Values estimated by a neural network for materials that may not exist (not first-principles results).

Ba2VN3 in C2/c by ML-r2SCAN (remark: without LO-TO splitting) -> maximum zone-center phonon frequency (no LO-TO splitting) 931 1/cm
Ga₂Mg₂Se₅ in No. 164 by ML-r2SCAN+rVV10 (remark: without LO-TO splitting) -> maximum zone-center phonon frequency (no LO-TO splitting) 350 1/cm
HfO₈Zn₂Zr in No. 74 by ML-r2SCAN+U (remark: without LO-TO splitting) -> maximum zone-center phonon frequency (no LO-TO splitting) 978 1/cm
AgAu₂Ba₆Pt in No. 146 by ML-r2SCAN (remark: without LO-TO splitting) -> maximum zone-center phonon frequency (no LO-TO splitting) 114 1/cm
Ba₂CuLa₄O₁₀Se in No. 65 by ML-r2SCAN (remark: without LO-TO splitting) -> maximum zone-center phonon frequency (no LO-TO splitting) 687 1/cm
MoS₈V₂ in No. 18 by ML-r2SCAN+rVV10 (remark: without LO-TO splitting) -> maximum zone-center phonon frequency (no LO-TO splitting) 564 1/cm
CoGa₈Sc₂ in No. 123 by ML-r2SCAN (remark: without LO-TO splitting) -> maximum zone-center phonon frequency (no LO-TO splitting) 273 1/cm
Sr8Ce3Sn4PtO24 in P-1 by ML-r2SCAN (remark: without LO-TO splitting) -> maximum zone-center phonon frequency (no LO-TO splitting) 734 1/cm
Br₃CdRb in No. 194 by ML-r2SCAN+rVV10 (remark: without LO-TO splitting) -> maximum zone-center phonon frequency (no LO-TO splitting) 192 1/cm
SrGa2 in P6/mmm by ML-r2SCAN (remark: without LO-TO splitting) -> maximum zone-center phonon frequency (no LO-TO splitting) 207 1/cm
BeCdCu₂S₂Se₂ in No. 5 by ML-r2SCAN+rVV10 (remark: without LO-TO splitting) -> maximum zone-center phonon frequency (no LO-TO splitting) 491 1/cm
BiO₄Ta in No. 9 by ML-r2SCANh (remark: without LO-TO splitting) -> maximum zone-center phonon frequency (no LO-TO splitting) 902 1/cm